ordered Hf0.75Ti0.25Cu2O4 in Pnma
functional: ML-HSE06
highest magnetic moment on any atom: 0.69 μ_B